Estimated by a model fitted to DFT

- TiGa3(101) deposited on BaGeO3(001): ML-predicted r²SCAN+rVV10 (remark: this method failed a lab check: work of separation) ideal work of separation (W_sep) 0.75 J/m2
- HfIr3(100) deposited on Mg(0001): ML-predicted r²SCAN+rVV10 ideal work of separation (W_sep) 4.12 J/m2
- Ni3Ge(100) deposited on BaBr2(100): ML-predicted r²SCAN+rVV10 (remark: this method failed a lab check: work of separation) ideal work of separation (W_sep) 1.04 J/m2
- Be(0001) deposited on NbB(001): ML-predicted r²SCAN+rVV10 ideal work of separation (W_sep) 3.61 J/m2
- Ti2GaC(0001) deposited on FeP2(001): ML-predicted r²SCAN+rVV10 (remark: this method failed a lab check: work of separation) ideal work of separation (W_sep) 4.37 J/m2
- Ni2Si(100) deposited on Ca4As2O(001): ML-predicted r²SCAN+rVV10 (remark: this method failed a lab check: work of separation) ideal work of separation (W_sep) 1.98 J/m2
- HfTe3(001) deposited on Rh(110): ML-predicted r²SCAN+rVV10 ideal work of separation (W_sep) 2.28 J/m2
- F-43m ScAuSn(100) on P212121 KAs(001): ML-predicted r²SCAN+rVV10 ideal work of separation (W_sep) 0.8 J/m2
- P63/mmc Os(0001) on R-3m PtTe(0001): ML-predicted r²SCAN+rVV10 ideal work of separation (W_sep) 1.87 J/m2
- NdOCl(001) deposited on PbS(100): ML-predicted r²SCAN+rVV10 ideal work of separation (W_sep) 0.53 J/m2
- P213 RhSi(111) on Pnnm RuSb2(010): ML-predicted r²SCAN+rVV10 (remark: this method failed a lab check: work of separation) ideal work of separation (W_sep) 2.88 J/m2
- TiRe(110) deposited on Mo(110): ML-predicted r²SCAN+rVV10 ideal work of separation (W_sep) 6.81 J/m2
- Pnma CoB(001) on Im-3m Na(100): ML-predicted r²SCAN+rVV10 ideal work of separation (W_sep) 1.59 J/m2
- tetragonal YSi2(103) deposited on TiN(100): ML-predicted r²SCAN+rVV10 ideal work of separation (W_sep) 1.13 J/m2
- Fm-3m Ag(110) on Pbam Ru5Si3(010): ML-predicted r²SCAN+rVV10 ideal work of separation (W_sep) 2.88 J/m2
- NbPd3(101) deposited on Nb21S8(110): ML-predicted r²SCAN+rVV10 ideal work of separation (W_sep) 4.66 J/m2